Machine-learning estimates, not calculations

Compound; Symmetry; System; Theory; Remark; Result
wurtzite gallium nitride; No. 186; Mn hopping between interstitial positions, charge state +4; surrogate r2SCAN meta-GGA; -; migration barrier 1.88 eV
ferroelectric orthorhombic hafnium oxide; -; F_i-Be_Hf; ML-estimated HSE06 hybrid DFT; shallow levels aren't counted; transition level below conduction band (0/-1) 4.72 eV